Task: estimate the ML-r2SCAN+rVV10 result for rhombohedral Sc₈Na₃As₃P₃N₂ (R3̄m, No. 166) (remark: probably metallic, and in good metals electrons carry most of the heat).
Answer: minimum lattice thermal conductivity 1.0 W m-1 K-1

Q: What does ML-r2SCAN give for orthorhombic Ti₃PdLa₄ (Pmm2, No. 25) (remark: probably metallic, and in good metals electrons carry most of the heat)?
A: The minimum lattice thermal conductivity is 0.41 W m-1 K-1.

Task: estimate the ML-r2SCAN result for RbNbV2O8 (Pnma).
Answer: minimum lattice thermal conductivity 0.77 W m-1 K-1

Q: What does ML-r2SCAN give for tetragonal Rh₅AlTi₄ (P4/mmm, No. 123) (remark: probably metallic, and in good metals electrons carry most of the heat)?
A: The minimum lattice thermal conductivity is 1.0 W m-1 K-1.